Estimates for ideal, clean interfaces

I4/mmm In(110) on P63/mmc RhTe(10-10) / estimated r2SCAN+rVV10 / work of separation: 1.41 J/m²
C2/m TaTe2 (20-1)/Pbam Ru5Si3 (010) stack / estimated r2SCAN+rVV10 / work of separation: 1.39 J/m²
R-3m Cs2O (0001)/Fm-3m PbS (111) stack / estimated r2SCAN+rVV10 / work of separation: 0.39 J/m²
P4/mmm TiAl (110)/P6_3/mmc NiSb (10-10) stack / estimated r2SCAN+rVV10 / work of separation: 2.08 J/m²
P4/mmm Ba2Nb5O9 (001)/Pm-3m TbHg (100) stack / estimated r2SCAN+rVV10 / work of separation: 2.23 J/m²
P6_3/mmc Ti (0001)/Pnma YF3 (010) stack / estimated r2SCAN+rVV10 (remark: this method failed a lab check: work of separation) / work of separation: 0.97 J/m²
P-31m PbSb2O6 (10-12)/Pbca PdS2 (001) stack / estimated r2SCAN+rVV10 / work of separation: 0.42 J/m²
Cu3Au (111) on top of LiTaO3 (10−10) / estimated r2SCAN+rVV10 (remark: this method failed a lab check: a work of adhesion's change between two substrates) / work of separation: 0.85 J/m²